Approximate values: calculated results with some random noise added.

For S substituting for As at the In0.5Al0.5As/In0.5Ga0.5As(001) heterointerface (1.44×10¹⁴ per cm²), the segregation energy (from the interior of In0.5Al0.5As) expected from approximate r²SCAN is 0.03 eV.
The upper bound on the migration barrier (within the (0 0 1) plane) obtained with approximate r²SCAN for the S–vacancy pair moving on the As sublattice in ordered In0.5Ga0.5As (P-4m2, #115, ordered zinc-blende, charge state +2) (remark: The search reached its limit of time before it had tried every likely hop, so a lower path is likelier than usual; The guest and the vacancy have formal charges of one sign, so they may repel, and be kept together only by the definition) is about 2.86 eV.
Note that the approximate r2SCAN (VASP, relaxed) segregation energy from the bulk for As for Ge in the film (site 12, with 7 Ti as neighbours) at a contact of amorphous Ti0.50Ge0.50 on Ge, sample 2 is about -1.54 eV.
The table lists the approximate r²SCAN migration barrier (in all three dimensions) for Ge migration by the interstitial mechanism in Sc2O3 (Ia-3, bixbyite, charge +4) as 1.5 eV.
For Si on Sc's site in cubic Sc2O3 (Ia-3), the transition level above valence band (+1/-1) at the approximate HSE06 level of theory is about 5.4 eV.
Our approximate r²SCAN estimate of the vacancy formation energy for the Sn–vacancy pair moving on the Au sublattice in gold (Fm-3m, #225, fcc) is 0.7 eV.
Approximate HSE06 | the Sn–vacancy pair moving on the Zr sublattice in zirconium dioxide (P2_1/c, #14, monoclinic, charge state -4) | top of the highest hop in which the guest moves | 2.61 eV
Note that the approximate HSE06 with spin–orbit coupling hole barrier from the first layer into the second for the interface of InxGa1−xAs (x = 0.3125) with InxGa1−xAs (x = 0.5), pseudomorphic on InP(001) is 0.24 eV.
Modelling the Al–vacancy pair moving on the Si sublattice in silicon (Fd-3m, #227, diamond-cubic, charge state -1) (remark: In r2SCAN, at the lowest form, the triplet lies only +0.06 eV from the closed shell before it relaxes, and it has a path only in the smaller cell) with approximate HSE06, one finds that the migration barrier (in all three dimensions) is about 1.8 eV.
Q: What is the approximate HSE06 (VASP, unrelaxed, k points: 2) segregation energy from the bulk for P for Si in plane 2 (site 3, with 1 Ti, 2 Ge and 2 Si as neighbours) at a contact of amorphous Ti0.62(Si,Ge)0.38 on Si0.5Ge0.5, sample 2? A: about -0.53 eV.
Question: For Si-site S at the junction of amorphous Ti0.50(Si,Ge)0.50 with Si0.5Ge0.5 (wide sample no. 3, plane 4, site no. 3, local environment: 2 Ge, 2 Si), what is the segregation energy from the bulk in approximate HSE06 (VASP, unrelaxed)? Answer: -0.98 eV.
Using approximate r2SCAN+rVV10 with HSE06 band edges, we find that the valence offset (film less substrate) for the Pnnm InS(010)/Cmcm TlI(010) interface is about -0.67 eV.
We consider As migration by the interstitial mechanism in Ge (Fd-3m, diamond-cubic, charge 0, unpaired electrons: 1), for which the approximate r²SCAN migration barrier (in all three dimensions) is 0.5 eV.
The valence offset (film less substrate) that approximate r2SCAN+rVV10 with HSE06 band edges assigns to the Pnma CaTiO3(001)/P-4m2 InGaP2(100) [zincblende (110)] interface is -3.02 eV.
